Machine-learning estimates, not calculations

{"compound": "4H-SiC", "system": "interstitial Cl as a nearest neighbour of Cl at a site normally held by C", "method": "surrogate HSE06", "binding energy (positive if they attract) (Cl_C(+3) + Cl_i(+1) → Cl_C–Cl_i(+4)) [eV]": -1.23}
{"compound": "monoclinic HfO2", "space_group": "P21/c", "system": "Hf_O substitution paired with substitutional yttrium on the hafnium sublattice", "method": "ML-HSE06", "binding energy of the pair in charge state -3 [eV]": -0.11}